These calculated values have been blurred a little, so none is exact

monoclinic zirconium oxide, N-for-O substitution neighboring a Nb-for-Zr substitution (N_O–Nb_Zr) / approximate DFT-HSE06 (remark: N_O–Nb_Zr(+6) may not be converged) / binding energy for (N_O-Nb_Zr)•••••• from N_O••••• + Nb_Zr• (positive = bound) -0.55 eV
corundum (aluminium oxide), Ga-for-Al substitution neighboring a Ga-for-Al substitution (Ga_Al–Ga_Al) / approximate DFT-HSE06 (remark: some electrons of Ga_Al–Ga_Al(-2) may be the host's own) / (0/2-) level's depth below the conduction band minimum 0.14 eV
zinc-blende gallium monophosphide (F4̄3m, cubic), Geᵢ migration, net charge 0 / approximate DFT-r2SCAN / Em (3D) 0.66 eV
beta-gallia, Al-for-Ga substitution neighboring a Si-for-Ga substitution (Al_Ga–Si_Ga) / approximate DFT-HSE06 / binding energy for n-type limit, EF = Ec (positive = bound) -0.15 eV
o-hafnium dioxide (Pca2₁, orthorhombic), La-for-Hf substitution neighboring an Y-for-Hf substitution (La_Hf–Y_Hf) / approximate DFT-HSE06 (remark: the host may rearrange around La_Hf–Y_Hf(+1)) / (+/0) level relative to the valence band maximum 0.78 eV
germanium-I, Si at a substitutional site neighboring H at an interstitial site (Si_Ge–Hᵢ) / approximate DFT-HSE06 / binding energy for (Si_Ge-Hᵢ)• from Si_Ge× + Hᵢ• (positive = bound) 0.47 eV
wurtzite zinc monoxide (P6₃mc, hexagonal), migration of the Cu_Zn–V_Zn pair, doubly negative, unpaired electrons: 1 / approximate DFT-r2SCAN / migration energy barrier Em parallel to the (0 0 1) plane 1.17 eV
hafnium zirconate (Pc, monoclinic), F-for-O substitution neighboring a N-for-O substitution (F_O–N_O), alloy in an ordered configuration / approximate DFT-HSE06 / (2+/0) level relative to the valence band maximum 2.29 eV
cassiterite (tin(IV) oxide), F-for-O substitution neighboring a N-for-O substitution (F_O–N_O) / approximate DFT-HSE06 / donor ionization energy (+/0) 0.74 eV
indium gallium zinc oxide (P2/m, monoclinic), Li-for-Zn substitution neighboring F at an interstitial site (Li_Zn–Fᵢ), alloy in an ordered configuration / approximate DFT-HSE06 (remark: Li_Zn–F_i(+2) can rearrange into a lower defect; Li_Zn–F_i can rearrange into a lower defect; F_i(+1) can rearrange into a lower defect; F_i can rearrange into a lower defect) / binding energy for (Li_Zn-Fᵢ)•• from Li_Zn• + Fᵢ• (positive = bound) 0.46 eV
wurtzite GaN (P63mc), C on N's site next to a vacancy of N / approximate DFT-HSE06 / binding energy for (C_N-V_N)× from C_N′ + V_N• (positive = bound) 0.48 eV
3C-carborundum, N-for-C substitution neighboring a Si vacancy (N_C–V_Si) / approximate DFT-HSE06 (remark: v_Si can rearrange into a lower defect) / binding energy for (N_C-V_Si)′ from N_C• + V_Si′ + e⁻ (positive = bound) 2.22 eV